## Ti2GaN (0001)/potassium bismuth sulfide (10-14)
ML-r2SCAN+rVV10 results
remark: this method failed a lab check
W_sep: 2.98 J/m²

## sodium (110)/Zr5Al3C (10-10)
ML-r2SCAN+rVV10 results
remark: this method failed a lab check
W_sep: 1.20 J/m²

## gallium phosphide (111)B/Bi2Te2Se (0001)
ML-r2SCAN+rVV10 results
remark: this method failed a lab check
W_sep: 0.40 J/m²

## Fm-3m HfN(100) on P-31m InSiTe3(0001)
ML-r2SCAN+rVV10 results
remark: this method failed a lab check
W_sep: 1.36 J/m²

## magnesium diboride (10-11)/Ba3Nb2O8 (01-12)
ML-r2SCAN+rVV10 results
remark: this method failed a lab check
W_sep: 1.09 J/m²

## Ge4As2Te7 (0001)/AlInP2 (100) [zincblende (110)]
ML-r2SCAN+rVV10 results
remark: this method failed a lab check
W_sep: 0.34 J/m²

## Cu2CdGeTe4 (001)/Sr3Ti2O7 (001)
ML-r2SCAN+rVV10 results
remark: this method failed a lab check
W_sep: 0.63 J/m²

## I4/mmm Ca2ZnN2(001) on P-1 HfZrO4(001) [baddeleyite (001)], fit 2
ML-r2SCAN+rVV10 results
remark: this method failed a lab check
W_sep: 1.55 J/m²

## Fm-3m HoAs(100) on Fd-3m ZnGa2O4(100)
ML-r2SCAN+rVV10 results
remark: this method failed a lab check
W_sep: 1.92 J/m²

## diplatinum silicide (100)/hexagonal molybdenum ditelluride (0001)
ML-r2SCAN+rVV10 results
remark: this method failed a lab check
W_sep: 0.85 J/m²

## lithium hydride (100)/YRh2 (100)
ML-r2SCAN+rVV10 results
remark: this method failed a lab check
W_sep: 1.72 J/m²

## scandium monosulfide (100)/AlGaN2 (010) [wurtzite (10-10)]
ML-r2SCAN+rVV10 results
remark: this method failed a lab check
W_sep: 1.49 J/m²